Estimates for ideal, clean interfaces

compound & method & interface separation energy [J m-2] \\
\hline
I4/mcm Mo2B(211) on Im-3m Fe(100) & ML-estimated r2SCAN+rVV10 & 4.5 \\
Im-3m W(110) on Pm-3m LaMg(100) & ML-estimated r2SCAN+rVV10 & 2.73 \\